| formula | theory | hole barrier from CsCuO into CrSi$_2$ [eV] |
|---|---|---|
| Cmcm CsCuO(100) on top of P6$_2$22 CrSi$_2$(10$\bar{1}$0) | ML-r2SCAN+rVV10 with HSE06 band edges | -1.03 |